## BaMgCoP₂ (I4̄m2)
ML-r2SCAN results
spin polarisation at Fermi level: 6 %

## Ni₂Pt₉Zn (P4/mmm)
ML-r2SCAN results
spin polarisation at Fermi level: -17 %

## MgNbV₂Si₈ (C222)
ML-r2SCAN results
spin polarisation at Fermi level: -13 %

## Zr₃Pt₇Co₂ (R3̄m)
ML-r2SCAN results
spin polarisation at Fermi level: -11 %